Short answer: ML-estimated enthalpy of formation ΔH_f of GaNdRu₂ is -0.36 eV/atom.
Datasheet — GaTeBr
ML-estimated formation enthalpy per atom ........ -0.74 eV/atom
We study Tl2C2S4, whose ML-estimated enthalpy of formation ΔH_f is -0.09 eV/atom.
Panel (b): YGe₂, room-temperature ML-estimated formation enthalpy -0.67 eV/atom.